Neural-network predictions for materials that may not exist (not first-principles results).

[ML-r²SCAN] Yb12EuCu7Cl2F14 [P1]: resistivity times mean free path = 81 ×10⁻¹⁶ Ω m²
[ML-HSE] La1 Mg1 P1 S6 Si1 [R3, No. 146]: birefringence = 0.207
[ML-r²SCAN+rVV10] Ta9NbSeS3 [P4mm]: sunlight absorbed by an opaque piece = 42.3 %
[ML-r²SCAN] Pd1 Zn2 [P3̄m1, No. 164]: mean interband ε2 from 800 to 2500 nm = 18.1
[ML-DD-RSH-CAM] Ca1 O12 Sn4 Zn3 [Im3̄, No. 204], C replacing O (remark: further charges may be stable): transition level below conduction band (+1/0) = 1.19 eV
[ML-r²SCAN+rVV10] B10 Br1 H16 N2 S4 Sb1 [P1̄, No. 2]: hole density of states mass = 7.1 m_e
[ML-r²SCAN] Al1 Mo1 Nb1 Ti1 [P4mm, No. 99]: states at the Fermi level = 0.389 per eV per atom
[ML-r²SCAN] Hf3RhC [Cmcm]: states at Fermi level with spin-orbit coupling = 0.74 per eV per atom